{"compound": "Pt17Te31", "space_group": "P3m1", "method": "ML-r²SCAN+rVV10", "CIELAB lightness L*": 80.4}
{"compound": "Y₆SO₁₂", "space_group": "R-3", "system": "Y vacancy", "method": "ML-r²SCAN with HSE06 band edges", "remark": "further charges may be stable", "transition level ε(1+/0) measured down from the CBM [eV]": 3.72}
{"compound": "Sc2Pt2CuZn", "space_group": "Ibam", "method": "ML-r2SCAN", "33 component of the elastic stiffness tensor in Voigt notation [GPa]": 182}
{"compound": "C₂₄H₄₀VN₂Si₂", "space_group": "P-1", "method": "ML-r²SCAN+rVV10", "predicted direct gap Eg^dir [eV]": 1.81}
{"compound": "Ac7La7Y2O24", "space_group": "Cm", "system": "(20-1) surface, from the bulk band edges", "method": "ML-HSE06", "electron affinity χ [eV]": 0.47}
{"compound": "Bi₃NiTa₂S₆", "space_group": "Amm2", "method": "ML-r2SCAN", "44 component of the elastic stiffness tensor in Voigt notation [GPa]": 2.4}
{"compound": "Mg3Ni2Ir4Pd", "space_group": "R3m", "method": "ML-r2SCAN", "electrical resistivity times electron MFP [×10⁻¹⁶ Ω m²]": 11.5}
{"compound": "Co4AuCd5", "space_group": "P4/mmm", "method": "ML-r2SCAN", "Fermi-level density of states [per eV per atom]": 0.406}